Machine-learning estimates, not calculations

monoclinic HfO2, substitutional Al on the Hf site paired with substitutional Ag on the Hf site; ML-HSE06; binding energy (positive if they attract) (between neutral defects) 1.35 eV
4H-SiC, substitutional Mn on the Si site paired with substitutional Ge on the Si site; ML-estimated HSE06 (remark: shallow levels aren't counted); transition level above valence band (+1/0) 0.95 eV